Estimates for ideal, clean interfaces

At the ML-predicted r2SCAN+rVV10 level, Fm-3m Fe3Al(110) on Fddd Ag2SO4(011) (remark: this method failed a lab check: work of separation) shows a work of separation of 1.84 J/m².
At the ML-predicted r2SCAN+rVV10 level, the ZrSi(010) (Cmcm)/Ca3SiO(100) (Pnma) interface (remark: this method failed a lab check: work of separation) shows a work of separation of 1.13 J/m².
At the ML-predicted r2SCAN+rVV10 level, the KNiF3(100) (Pm-3m)/BaTiO3(100) (Amm2) interface shows a work of separation of 2 J/m².
At the ML-predicted r2SCAN+rVV10 level, the LaCu2(10-11) (P6/mmm)/KLaTe2(01-12) (R-3m) interface (remark: this method failed a lab check: work of separation) shows a work of separation of 0.78 J/m².
At the ML-predicted r2SCAN+rVV10 level, the PdHg(101) (P4/mmm)/BaAgSb(10-10) (P6_3/mmc) interface (remark: this method failed a lab check: work of separation) shows a work of separation of 1.08 J/m².
At the ML-predicted r2SCAN+rVV10 level, the SrTl(111) (Pm-3m)/ScSb(100) (Fm-3m) interface shows a work of separation of 1.07 J/m².
According to ML-predicted r2SCAN+rVV10, the Hf5Te4(110) (I4/m)/ZrSi2(001) (Cmcm) interface has a work of separation of 1.96 J/m².
At the ML-predicted r2SCAN+rVV10 level, the Cu2SiS3(010) (Cc)/Gd2Sn2O7(110) (Fd-3m) interface shows a work of separation of 0.98 J/m².
At the ML-predicted r2SCAN+rVV10 level, the BaCu2S2(100) (Pnma)/TlErS2(0001) (R-3m) interface shows a work of separation of 0.68 J/m².
At the ML-predicted r2SCAN+rVV10 level, the HfIr3(110) (Pm-3m)/FeB(210) (Pnma) interface shows a work of separation of 4.65 J/m².
At the ML-predicted r2SCAN+rVV10 level, the ZrRu(100) (Pm-3m)/Pd(111) (Fm-3m) interface shows a work of separation of 5.14 J/m².
At the ML-predicted r2SCAN+rVV10 level, Si-terminated Mo5Si3(110) with an Y(0001) overlayer (remark: this method has passed no lab check, and failed one on pairs that react) shows a work of separation of 3.12 J/m².